compound & symmetry & theory & remark & highest zone-center phonon [cm-1] \\
\hline
Fr3Mo4O16P3 & #1 & ML-r2SCAN+U & without LO-TO splitting & 1081 \\
Mn3K4Cl10 & #139 & ML-r2SCAN+U+rVV10 & without LO-TO splitting & 283 \\